ML estimates for materials that may not exist (not calculations)

B(01$\bar{1}$2) [R$\bar{3}$m]/BN(100) [F$\bar{4}$3m] interface / ML-r²SCAN+rVV10 (remark: this method failed a lab check) / ideal work of separation: 4.9 J/m^2
Fm-3m K2Te(111) on R-3m AgScO2(01-12) / ML-r²SCAN+rVV10 (remark: this method failed a lab check) / ideal work of separation: 0.5 J/m^2
Zr$_{2}$Ni(110) [I4/mcm]/Lu$_{2}$SiO$_{5}$(10$\bar{1}$) [C2/c] interface / ML-r²SCAN+rVV10 (remark: this method failed a lab check) / ideal work of separation: 1.9 J/m^2
RbSmSe$_{2}$(10$\bar{1}$4) [R$\bar{3}$m]/Ga$_{2}$O$_{3}$(100) [C2/m] interface / ML-r²SCAN+rVV10 (remark: this method failed a lab check) / ideal work of separation: 0.6 J/m^2
Fm-3m Ni(111) on P63/mmc MoSe2(0001) / ML-r²SCAN+rVV10 (remark: this method failed a lab check) / ideal work of separation: 1.2 J/m^2
Ru(10$\bar{1}$1) [P6$_{3}$/mmc]/Ca$_{2}$Ta$_{2}$O$_{7}$(110) [Fd$\bar{3}$m] interface / ML-r²SCAN+rVV10 (remark: this method failed a lab check) / ideal work of separation: 1.1 J/m^2
ZnTe(110) [F$\bar{4}$3m]/CaI$_{2}$(0001) [P$\bar{3}$m1] interface / ML-r²SCAN+rVV10 (remark: this method failed a lab check) / ideal work of separation: 0.2 J/m^2
Cs$_{2}$HgO$_{2}$(101) [I4/mmm]/MgTiO$_{3}$(10$\bar{1}$4) [R$\bar{3}$] interface / ML-r²SCAN+rVV10 (remark: this method failed a lab check) / ideal work of separation: 0.4 J/m^2